# A fitted model's guesses for materials that may not exist (not simulated directly)

* glassy Ge0.81Al0.19OxNy (N/(N+O) = 0.2): ML-HSE06 (remark: a learned potential made the glass) predicted gap with tail states 3.8 eV
* glassy As15Se85: ML-HSE06 (remark: a learned potential made the glass) predicted gap without tail states 2.2 eV
* amorphous S88Sr12 oxide: ML-HSE06 (remark: a learned potential made the glass) predicted gap with tail states 5.4 eV
* amorphous Ti54Si46 oxynitride with 5% N: ML-HSE06 (remark: a learned potential made the glass) predicted gap with tail states 3.8 eV
* amorphous Ge58Ga5Te30Se7: ML-r2SCAN+D3 (remark: a learned potential made the glass) predicted gap without tail states 1.1 eV
* glassy Si0.57Ta0.43OxNy (N/(N+O) = 0.08): ML-HSE06 (remark: a learned potential made the glass) predicted gap with tail states 4.2 eV
* glassy Mg0.39Al0.35Ta0.13Si0.13O1.5: ML-HSE06 (remark: a learned potential made the glass) predicted gap with tail states 5.2 eV
* glassy Ta0.39Mg0.32Al0.29O1.73: ML-HSE06 (remark: a learned potential made the glass) predicted gap with tail states 5.0 eV
* amorphous Sr64Si36 oxynitride with 31% N: ML-r2SCAN (remark: a learned potential made the glass) predicted gap with tail states 2.3 eV
* glassy Si0.7Y0.3OxNy (N/(N+O) = 0.13): ML-r2SCAN (remark: a learned potential made the glass) predicted gap with tail states 4.0 eV
* amorphous Al48Si37Y15 oxide: ML-HSE06 (remark: a learned potential made the glass) predicted gap with tail states 5.6 eV
* glassy Si0.67La0.33OxNy (N/(N+O) = 0.05): ML-r2SCAN (remark: a learned potential made the glass) predicted gap with tail states 4.0 eV